Approximate values: calculated results with some random noise added.

We consider monolayer ZnPS3 stacked on monolayer WSi2N4, for which the approximate r2SCAN+rVV10 with HSE06 band edges conduction band discontinuity ΔE_c (positive if higher in ZnPS3) is about -0.4 eV.
The approximate DFT-HSE06 result for the impurity-induced band-offset change (Ge minus Si) of Pb in place of Ge or Si at the interface of Ge on Si(111) (1.95×10¹⁴ per cm²) is about -0.01 eV.
In the case of the ZrIr2/H-terminated diamond(100) metal-semiconductor junction (remark: this method failed its lab check), the n-SBH from approximate r2SCAN with HSE06 band edges is about 4.41 eV.
With exchange and correlation described by approximate r2SCAN+rVV10 with HSE06 band edges, the valence band discontinuity ΔE_v (positive if higher in InGaAs2) for InGaAs2(112) [P-4m2] [zincblende (110)]/Ca3SnO(110) [Pm-3m] is -1.5 eV.
The predicted p-SBH for Y3Au2 on Si(110) (remark: this method failed its lab check), using approximate r2SCAN with HSE06 band edges, is about 0.3 eV.
If approximate DFT-HSE06 is used for Sn in place of Ge or Si at the interface of Ge on Si(111) (1.95×10¹⁴ per cm²), the resulting impurity energy at the interface relative to the Ge interior is about -0.05 eV.
In this work, the (-4/-2) thermodynamic transition level above the valence band edge for the Ga–O complex (Ga_Al–O_i) in alpha-alumina (#167) (remark: some electrons of Ga_Al–O_i(-4) may be the host's own; Ga_Al–O_i(-4) may not be converged) at the approximate DFT-HSE06 level is 7.3 eV.
We consider Sb_As at the In0.25Ga0.75As/GaAs(001) interface (0.78×10¹⁴ per cm²), for which the approximate DFT-r2SCAN band offset shift (In0.25Ga0.75As − GaAs) is about 0.0 eV.
Turning to F on O's site next to a vacancy of Ge in rutile GeO2 (P42/mnm) (remark: F_O–v_Ge can rearrange into a lower defect; v_Ge(-4) may not be converged; v_Ge can rearrange into a lower defect), the approximate DFT-HSE06 association energy (positive = bound) for Fermi energy at the conduction band edge amounts to about 2.2 eV.
The approximate DFT-r2SCAN value of the association energy (positive = bound) for Hf_La^{+1} + Zr_La^{-1} -> (Hf_La–Zr_La)^{0} for the Hf–Zr complex (Hf_La–Zr_La) in hexagonal lanthanum oxide (#164) is 0.9 eV.
System: Zn substituting for Ge or Si at the Si0.5Ge0.5/Si(110) heterointerface (1.19×10¹⁴ per cm²) (remark: the alloy is an ordered stand-in); functional: approximate DFT-HSE06; partition energy in Si0.5Ge0.5 relative to Si: about -0.61 eV.
Result for the MoRh3/AlGaN2(10-10) metal-semiconductor junction (remark: this method failed its lab check), approximate r2SCAN with HSE06 band edges level, p-SBH: 1.94 eV.
Property: per-defect segregation energy; system: the Mo Σ17(530) GB with interstitial C at site 2; approximate DFT-r2SCAN value: about -2.48 eV.
